Ga6AlSn (221) surface [P4/mbm, #127]; ML-r²SCAN; work function: 4.17 eV
P63/mcm Hf5Al3N(10-10) on Pnma YF3(010); ML-r2SCAN+rVV10 (remark: this method failed a lab check); work of separation: 0.66 J/m²
Sc4Bi3Te [Pm-3m, #221]; ML-r²SCAN; shear modulus: 38.7 GPa
interface of silver tantalate with SrSn0.75Hf0.25O3, coherently strained to (001)-oriented SrTiO3; an ML model of a dielectric-dependent hybrid + spin-orbit coupling (remark: this method failed a lab check); electron barrier from the first layer into the second: 1.22 eV